Surrogate-model predictions

Calculations on P63/mmc Hf2S(0001) on P4/nmm HfSiS(001) with ML-r²SCAN+rVV10 yield a work of separation of 2.4 J/m².

With ML-r²SCAN+rVV10, we obtain for Fd-3m Si(111) on P4/nmm NdOCl(001) a work of separation of 0.6 J/m².

Calculations on the GaAs(110)/CaTiO3(001) interface with ML-r²SCAN+rVV10 yield a work of separation of 1.1 J/m².

With ML-r²SCAN+rVV10, we obtain for Cmmm Ta5B6(010) on Fm-3m Rh2P(110) a work of separation of 4.5 J/m².

With ML-r²SCAN+rVV10, we obtain for I4/m Ba2CaWO6(001) on Pnma SrHfO3(101) a work of separation of 2.7 J/m².

Calculations on the TiTe2(0001)/Ti3Ge(110) interface with ML-r²SCAN+rVV10 yield a work of separation of 1.4 J/m².

With ML-r²SCAN+rVV10, we obtain for P21/m HfTe3(001) on I-42m Cu2CdSnS4(001) (remark: this method failed a lab check: work of separation) a work of separation of 0.4 J/m².

Calculations on the AuSn(10-10)/V2AlC(10-10) interface with ML-r²SCAN+rVV10 yield a work of separation of 1.9 J/m².

Calculations on Sr-terminated SrZrO3(010) covered by TiAl(101) with ML-r²SCAN+rVV10 (remark: this method failed a lab check: a work of adhesion's change between two substrates) yield a work of separation of 1.1 J/m².

With ML-r²SCAN+rVV10, we obtain for rutile-type GeO2(100) covered by Pb(111) (remark: this method failed a lab check: a work of adhesion's change between two substrates) a work of separation of 0.5 J/m².

Calculations on the Sr(0001)/TiSi2(010) (Fddd) interface with ML-r²SCAN+rVV10 yield a work of separation of 1.8 J/m².

With ML-r²SCAN+rVV10, we obtain for Pbcn V2C(110) on P63/mmc V2AlC(0001) a work of separation of 4.9 J/m².

With ML-r²SCAN+rVV10, we obtain for Pm-3m CsPbBr3(100) on Fd-3m ZnGa2O4(100) a work of separation of 1.1 J/m².

Calculations on I41/amd MoB(001) on P42/mmc PtS(100) with ML-r²SCAN+rVV10 (remark: this method failed a lab check: work of separation) yield a work of separation of 2.2 J/m².

Calculations on the MoP2(010)/NbGe2(10-11) interface with ML-r²SCAN+rVV10 yield a work of separation of 2.1 J/m².

With ML-r²SCAN+rVV10, we obtain for the La2BiO2(101)/LaS(100) interface a work of separation of 1.1 J/m².

With ML-r²SCAN+rVV10, we obtain for the IrO2(101)/ZnSnAs2(110) interface (remark: this method failed a lab check: work of separation) a work of separation of 1.5 J/m².

With ML-r²SCAN+rVV10, we obtain for the FeNi(001)/Tc(10-10) interface a work of separation of 4.9 J/m².

Calculations on the Mn2Au(001)/YAg(100) interface with ML-r²SCAN+rVV10 yield a work of separation of 2.9 J/m².

With ML-r²SCAN+rVV10, we obtain for Pm-3m YZn(100) on Im-3m Ta(110) a work of separation of 3.4 J/m².

Calculations on P63mc MoN(11-20) on Pm-3m TlBr(110) with ML-r²SCAN+rVV10 (remark: this method failed a lab check: work of separation) yield a work of separation of 1.2 J/m².

With ML-r²SCAN+rVV10, we obtain for the Ga2Te5(101)/MgGeP2(110) interface a work of separation of 1 J/m².

Calculations on Fm-3m Cu(111) on P4/mmm MnIr(110) with ML-r²SCAN+rVV10 yield a work of separation of 3.7 J/m².

Calculations on Pm-3m ZrRh3(111) on Fm-3m Pt(100) with ML-r²SCAN+rVV10 yield a work of separation of 4.8 J/m².

With ML-r²SCAN+rVV10, we obtain for the YAg(110)/SrF2(111) interface (remark: this method failed a lab check: work of separation) a work of separation of 0.9 J/m².

Calculations on the rock-salt NbN(100)/hexagonal C(0001) interface with ML-r²SCAN+rVV10 yield a work of separation of 0.6 J/m².

Calculations on the Ag(100)/Rb2O(110) interface with ML-r²SCAN+rVV10 (remark: this method failed a lab check: work of separation) yield a work of separation of 0.7 J/m².

With ML-r²SCAN+rVV10, we obtain for the Cu(111)/tetragonal MoO2(101) interface a work of separation of 1.7 J/m².

With ML-r²SCAN+rVV10, we obtain for the RbAu(110)/B(11-20) interface a work of separation of 1.3 J/m².

Calculations on YF3(001) covered by Al3Sc(111) with ML-r²SCAN+rVV10 (remark: this method failed a lab check: a work of adhesion's change between two substrates) yield a work of separation of 0.8 J/m².

With ML-r²SCAN+rVV10, we obtain for the Ti5Al2C3(0001)/SrP(10-10) interface (remark: this method failed a lab check: work of separation) a work of separation of 2.5 J/m².

With ML-r²SCAN+rVV10, we obtain for the Nb3Au(110)/GeSe(001) interface (remark: this method failed a lab check: work of separation) a work of separation of 3.1 J/m².